Surrogate-model predictions for materials that may not exist (not first-principles results):

1. ML WS2 supported on Ag(100): ML-r2SCAN+rVV10 with HSE06 band edges (remark: this method failed a lab check) Schottky barrier to the conduction band 0.5 eV
2. tetragonal CaO2(001) deposited on tetragonal AgIn5Se8(001): ML-r2SCAN+rVV10 with HSE06 band edges VBM of CaO2 relative to AgIn5Se8 -0.6 eV